Approximate values from a learned model for real and hypothetical materials:

ML-DFT-r2SCAN run on Ca3Lu2O6 (space group C2/m, monoclinic) finished: electron effective mass m* = 0.68 m_e
ML-r2SCAN+rVV10 run on C6H4ClIO2S (space group P21/c, monoclinic) finished: electron effective mass m* = 4.8 m_e
ML-DFT-r2SCAN run on NbTlNi22SeO24 (space group Cmcm, orthorhombic) finished: electron effective mass m* = 2.13 m_e
ML-r2SCAN+rVV10 run on LiPO2 (space group C2, monoclinic) finished: electron effective mass m* = 1.38 m_e
ML-DFT-r2SCAN run on Ag2MnGaI6 (space group C2/m, monoclinic) finished: electron effective mass m* = 0.88 m_e
ML-HSE06 with spin-orbit coupling where it matters, over all directions run on Sr2CeCu4PtSe8 (space group P1, triclinic), carriers: electrons finished: electron effective mass m* = 8.5 m_e
ML-DFT-r2SCAN run on Ca5VN5 (space group Pbcm) finished: electron effective mass m* = 0.72 m_e
ML-DFT-r2SCAN run on LiTmMg2S4 (space group P2/m, monoclinic) finished: electron effective mass m* = 0.48 m_e
ML-HSE06 with spin-orbit coupling where it matters, over all directions run on MgBaO2 (space group C2/m, monoclinic) finished: electron effective mass m* = 0.57 m_e
ML-DFT-r2SCAN run on Ca2Al5F19 (space group P21/m, monoclinic) finished: electron effective mass m* = 0.62 m_e
ML-DFT-r2SCAN run on Sc12Tl4In6Ga8O45 (space group Cmmm, orthorhombic) finished: electron effective mass m* = 0.44 m_e
ML-r2SCAN+U+rVV10 run on Cs2RbUCl6 (space group Pmmn) finished: electron effective mass m* = 1.68 m_e